Surrogate-model predictions

According to surrogate r2SCAN+rVV10, the MgAu (100)/TaC (100) interface has an ideal work of separation of 2.66 J m-2.
At the surrogate r2SCAN+rVV10 level, P63/mmc NbSe2(0001) on Pnma PdGe(011) shows an ideal work of separation of 0.97 J m-2.
At the surrogate r2SCAN+rVV10 level, Pm-3m NdCd(110) on P63/mmc Ti2GaN(10-10) shows an ideal work of separation of 1.63 J m-2.
According to surrogate r2SCAN+rVV10, the Ir<sub>2</sub>P (110)/SrHg (111) interface has an ideal work of separation of 2.23 J m-2.
According to surrogate r2SCAN+rVV10, the CuGaS<sub>2</sub> (110)/AgI (110) interface has an ideal work of separation of 0.34 J m-2.
At the surrogate r2SCAN+rVV10 level, the ZrC (100)/Al (110) interface shows an ideal work of separation of 2.4 J m-2.
At the surrogate r2SCAN+rVV10 level, the Y<sub>3</sub>TaO<sub>7</sub> (110)/CeO<sub>2</sub> (111) interface shows an ideal work of separation of 2.39 J m-2.
According to surrogate r2SCAN+rVV10, the Cu<sub>2</sub>GeTe<sub>3</sub> (010)/Hf<sub>3</sub>Al<sub>3</sub>C<sub>5</sub> (0001) interface has an ideal work of separation of 1.63 J m-2.
According to surrogate r2SCAN+rVV10, R-3 ZnPdF6(0001) on Fm-3m SrCl2(111) has an ideal work of separation of 0.39 J m-2.
At the surrogate r2SCAN+rVV10 level, the VNi<sub>3</sub> (112)/PbS (111) interface (remark: this method failed a lab check: work of separation) shows an ideal work of separation of 1.1 J m-2.
According to surrogate r2SCAN+rVV10, the ScAs (100)/Mo (111) interface has an ideal work of separation of 2.5 J m-2.
At the surrogate r2SCAN+rVV10 level, the MoP<sub>2</sub> (111)/Mo (111) interface shows an ideal work of separation of 4.11 J m-2.